formula & theory & remark & formation energy [eV/atom] \\
\hline
amorphous Te$_{46}$As$_{33}$Sb$_{16}$Ge$_{5}$ & ML-r²SCAN+rVV10 & a learned potential made the glass & 0.08 \\